| compound | space group | system | method | remark | result |
|---|---|---|---|---|---|
| O-terminated PtCoO2(0001)–Tl(0001) interface | - | - | ML-r2SCAN+rVV10 | this method failed a lab check | work of separation 2.13 J m-2 |
| Cd3ZrSe2 | Cc, no. 9 | (0 1 0) facet | ML-r2SCAN+rVV10 | - | E_surf 0.54 J m-2 |
| S-terminated Ti2SC(0001)–Na(110) interface | - | - | ML-r2SCAN+rVV10 | this method failed a lab check | work of separation 1.63 J m-2 |
| Ca2ZrZnSb4 | I4/mcm, no. 140 | - | ML-r2SCAN+rVV10 | - | E_f -0.77 eV per atom |